Estimates, from a fitted model

For each compound: ML-estimated average atomic volume [Å³]; ML-estimated total thermal conductivity [W/(m K)]; ML-estimated formation enthalpy [eV per atom]; ML-estimated linear thermal expansion coefficient [10⁻⁶/K]; ML-estimated Debye temperature Θ_D [K]
Ca2 Co2 S5 | 19.18, 1.75, -1.24, 15.3, 311
B2 Ba2 Br1 Nd1 O6 | 16.57, 1.71, -3.15, 14.0, 309
Ru1 Si3 | 13.96, 13.6, -0.28, 9.1, 553
Au2 Mn1 Sn1 (Fm-3m, no. 225) | 17.94, 24.7, -0.20, 18.9, 140
Cl3 Cu3 H6 Ho1 O6 | 11.70, 2.20, -1.37, 12.7, 341
SrCeAgS3 | 23.9, 1.11, -1.89, 13.1, 259
Cl2 I2 K2 Sn1 | 37.0, 0.474, -1.43, 34.4, 144
HoTeAl | 25.8, 11.1, -1.06, 12.9, 235
FeMo6S8 | 17.13, 3.23, -0.73, 11.9, 328
Cu0.22Bi1.92Ga0.08Se3 | 27.9, 0.61, -0.33, 14.5, 161
Ca1 Li1 Nd3 | 35.4, 8.6, -0.05, 20.3, 165
Eu1 Na1 O4 Ta1 | 13.72, 2.53, -3.11, 11.5, 379
La2PCl3 | 27.2, 1.23, -2.42, 16.0, 252
As5 O1 Ru3 | 15.96, 6.3, -0.48, 8.3, 383
Ca0.98Cu0.02MgF4 | 12.51, 4.28, -4.04, 12.2, 499
Sn5Re3Br0.85I0.15O15 | 14.28, 3.33, -1.75, 8.0, 332